manganese(II) orthogermanate (P-42m, No. 111) | ML-r2SCAN, quasi-harmonic to first order | direction-averaged linear expansion coefficient αL(300 K) computed with the r2SCAN functional: 3.2 ppm/K
Mo3Sb (Pm-3n, No. 223) | ML-r2SCAN, quasi-harmonic to first order | direction-averaged linear expansion coefficient αL(300 K) computed with the r2SCAN functional: 7.0 ppm/K
Sn5O4 (C2/m) | ML-r²SCAN | average linear thermal expansion coefficient at 300 K: 13.6 ppm/K
FeU6Al5 (Cmmm) | ML-r2SCAN, quasi-harmonic to first order | direction-averaged linear expansion coefficient αL(300 K) computed with the r2SCAN functional: 10.9 ppm/K
hafnium chromium nitride HfCrN2 (P4/mmm, No. 123) | ML-r2SCAN, quasi-harmonic to first order | direction-averaged linear expansion coefficient αL(300 K) computed with the r2SCAN functional: 6.8 ppm/K
lithium monosilicide (P2_13, No. 198) | ML-r2SCAN, quasi-harmonic to first order | direction-averaged linear expansion coefficient αL(300 K) computed with the r2SCAN functional: 25.5 ppm/K
Ta12Nb6Si2As6N3 (Fd-3m) | ML-r2SCAN, quasi-harmonic to first order | direction-averaged linear expansion coefficient αL(300 K) computed with the r2SCAN functional: 6.9 ppm/K
magnesium cobaltite (P4_122, No. 91) | ML-r2SCAN, quasi-harmonic to first order | direction-averaged linear expansion coefficient αL(300 K) computed with the r2SCAN functional: 6.0 ppm/K
Co5La5Ni4O20Ti (P4/mmm, No. 123) | ML-r2SCAN, quasi-harmonic to first order | direction-averaged linear expansion coefficient αL(300 K) computed with the r2SCAN functional: 10.3 ppm/K
Cu2HfPd (Fm-3m) | ML-r²SCAN | average linear thermal expansion coefficient at 300 K: 12.7 ppm/K
Hf2O40Pb24Si (P312, No. 149) | ML-r²SCAN | average linear thermal expansion coefficient at 300 K: 6.8 ppm/K
Mg3TiCo4 (Im-3m) | ML-r2SCAN, quasi-harmonic to first order | direction-averaged linear expansion coefficient αL(300 K) computed with the r2SCAN functional: 13.8 ppm/K
F12Fe2Li3Na3 fluoride garnet | ML-r2SCAN, quasi-harmonic to first order | direction-averaged linear expansion coefficient αL(300 K) computed with the r2SCAN functional: 29.6 ppm/K
Ba3Mo3O20Rb2Re2 (I4_1/a, No. 88) | ML-r2SCAN, quasi-harmonic to first order | direction-averaged linear expansion coefficient αL(300 K) computed with the r2SCAN functional: 16.5 ppm/K
strontium platinum arsenide SrPtAs2 (Cmcm, No. 63) | ML-r²SCAN | average linear thermal expansion coefficient at 300 K: 13.8 ppm/K
KBa2Br5 (Immm) | ML-r2SCAN+rVV10, quasi-harmonic to first order | direction-averaged linear expansion coefficient αL(300 K) computed with the r2SCAN functional: 27.4 ppm/K
BaGeO9Si2Ti (Ama2, No. 40) | ML-r²SCAN | average linear thermal expansion coefficient at 300 K: 4.7 ppm/K
indium gallium phosphide In3GaP4 (P-43m, No. 215) | ML-r²SCAN | average linear thermal expansion coefficient at 300 K: 5.2 ppm/K
Al2CS (I-42d) | ML-r2SCAN, quasi-harmonic to first order | direction-averaged linear expansion coefficient αL(300 K) computed with the r2SCAN functional: 4.0 ppm/K
TaAuSb (F-43m) | ML-r²SCAN | average linear thermal expansion coefficient at 300 K: 9.5 ppm/K
intermetallic YU2Ga (Imma, No. 74) | ML-r2SCAN, quasi-harmonic to first order | direction-averaged linear expansion coefficient αL(300 K) computed with the r2SCAN functional: 11.8 ppm/K
neodymium tungsten telluride NdW6Te8 (R-3, No. 148) | ML-r2SCAN, quasi-harmonic to first order | direction-averaged linear expansion coefficient αL(300 K) computed with the r2SCAN functional: 9.8 ppm/K
intermetallic Li2Cu3Al (P6_3/mmc, No. 194) | ML-r2SCAN, quasi-harmonic to first order | direction-averaged linear expansion coefficient αL(300 K) computed with the r2SCAN functional: 19.2 ppm/K
intermetallic Y2NiPt (Pmc2_1, No. 26) | ML-r²SCAN | average linear thermal expansion coefficient at 300 K: 11.0 ppm/K